# A fitted model's guesses for materials that may not exist (not first-principles results)

## NaTaO3/YInO3 on SrZrO3(001)
an ML model of a dielectric-dependent hybrid+SOC results
remark: this method failed a lab check
CBO (YInO$_3$ relative to NaTaO$_3$): 0.86 eV

## amorphous GeO2 on GaAs
ML-r2SCAN with hybrid band edges results
remark: a learned potential made the glass; this method failed a lab check
electron barrier height: 0.90 eV

## Li2AuSbSe4 in I-42m
ML-PBEsol results
predicted band gap: 0.23 eV

## Sr3Pd5 in Cmmm, (001) surface
an ML model of the study of adsorption in HSE06 (starting from r2SCAN's structures) results
ΔE$_{ads}$(CO) at the HSE06 level: -1.86 eV

## Ta–Ti–La–O glass (17.1 at.% Ta, 7.9 at.% Ti, 6.6 at.% La and 68.4 at.% O)
ML-r2SCAN+rVV10 results
remark: a learned potential made the glass
mass density: 6.73 g/cm^3

## NaCu$_7$Ga$_8$O$_{16}$ (sodium copper gallium oxide) in C2/m, (120)-oriented surface
ML-r2SCAN results
ionization potential: 4.67 eV

## crystalline Zr$_3$AlC$_4$ in contact with a-HfO$_2$, with 4.5 interfacial O atoms per nm²
ML-r2SCAN results
remark: a learned potential made the glass; this method failed a lab check
Φ$_m$,eff: 3.55 eV

## BiInO$_3$/LaGa$_x$Sc$_{1-x}$O$_3$ (x = 0.5) heterojunction, strained to SrSnO$_3$ (001)
an ML model of a dielectric-dependent hybrid+SOC results
remark: this method failed a lab check
CBO (LaGa$_{0.5}$Sc$_{0.5}$O$_3$ relative to BiInO$_3$): 2.10 eV

## PTeSe glass (atomic ratio P:Te:Se = 45:22:33)
ML-r2SCAN+rVV10 results
remark: a learned potential made the glass
mass density: 4.10 g/cm^3

## a-SiO$_2$/a-HfO$_2$ interface with Al–V oxide interlayer (cation ratio 75:25)
ML-r2SCAN results
remark: a learned potential made the glass; this method failed a lab check; the HfO2 is largely crystalline
threshold voltage shift: 0.123 V

## SiAsP in P2$_1$/c
ML-HSE06 results
predicted band gap: 1.77 eV

## AuGa3 in I-42d
ML-r2SCAN+rVV10 results
formation enthalpy: -0.08 eV atom⁻¹

## CaNi$_2$Zn$_8$ intermetallic in Pbam, (010)-oriented surface
ML-r2SCAN results
surface energy: 1.17 J/m^2

## LaBe2Al5 in Immm
ML-r2SCAN results
electron-phonon resistivity at 300 K: 14.7 μΩ-cm

## ZnGd$_2$O$_4$ (zinc gadolinium oxide) in Fd-3m
ML-r2SCAN+U results
predicted band gap: 2.88 eV

## C$_4$H$_{16}$Cl$_4$N$_2$O$_2$Pd in P2$_1$/c
ML-r2SCAN results
effective mass of holes: 6.6 m0

## SrZn$_2$(AsO$_4$)$_2$ in P2$_1$/c, point defect Li$_\text{Zn}$
ML-HSE06 results
remark: further charges may be stable
(-/0) defect level above the top of the valence band: 1.02 eV

## CaNi3C in Pm-3m, Ca and Ni on each other's sites, charge: 0
ML-r2SCAN results
antisite pair formation energy (nearby sites): 3.42 eV

## alpha-aluminium, lanthanum dissolved at low concentration
ML-r2SCAN results
enthalpy of solution from the pure element: 0.45 eV

## Mg$_3$AlN$_3$ (magnesium aluminum nitride) in P2$_1$/c, point defect Li$_\text{Mg}$
ML-DD-RSH-CAM results
remark: further charges may be stable
(-/0) defect level above the top of the valence band: 1.23 eV

## TiIr/Ge(111) interface
ML-r2SCAN with HSE06 band edges results
remark: this method failed a lab check
electron Schottky barrier: 0.47 eV

## a-Hf$_{0.8}$Ho$_{0.2}$O$_{1.9}$–Si interface
ML-r2SCAN with hybrid band edges results
remark: a learned potential made the glass; this method failed a lab check; 4f levels left out
electron barrier height: 1.58 eV

## CeV$_4$Fe$_2$GeRh$_6$Au in R-3m
ML-r2SCAN results
predicted band gap: 0.00 eV

## Mg$_3$Cd$_2$S$_5$ (magnesium cadmium sulfide) in I-4m2
ML-r2SCAN results
formation enthalpy: -1.30 eV atom⁻¹

## CuZn(110)/AlF$_3$(01−12) interface
ML-r2SCAN+rVV10 results
remark: this method failed a lab check
interfacial work of separation: 0.35 J/m^2

## cubic NaBr(100)/orthorhombic Y$_3$TaO$_7$(110) interface
ML-r2SCAN+rVV10 with HSE06 band edges results
VBO (NaBr relative to Y$_3$TaO$_7$): 0.04 eV

## Cs2Zr3OI12 in R-3m
ML-HSE06 results
ε$_∞$: 4.34

## Sr$_{16}$PdSn$_7$O$_{32}$ (strontium palladium tin oxide) in P-1
ML-HSE06 results
predicted band gap: 3.46 eV

## InNbWO$_7$ (indium niobium tungsten oxide) in P2$_1$/m
ML-r2SCAN results
clamped-ion permittivity ε$_∞$ computed with the r2SCAN functional: 4.89

## La$_6$P$_2$O$_3$S in C2/m, pair of S_O and O_S antisite defects, charge: 0
ML-r2SCAN+rVV10 results
antisite pair formation energy (nearby sites): 1.42 eV

## ZnInScTe$_2$Se$_2$ in P1, temp. 300 K
ML-r2SCAN+rVV10 results
lattice thermal conductivity κ$_l$ in the absence of isotopic disorder: 3.04 W m⁻¹ K⁻¹

## Ba$_5$DyGa$_2$Sn$_5$Hg in R-3
ML-r2SCAN results
Drude plasma frequency: 1.37 eV